Surrogate-model predictions for known or invented materials.

LiMg4RhF12 (001) [P21212] / ML-DFT (r2SCAN) / E_vac − E_VBM: 7.0 eV
Zr3GeN2 [Fd-3m] / ML-PBEsol + spin-orbit coupling / resistivity ρ at 300 K: 69 μΩ cm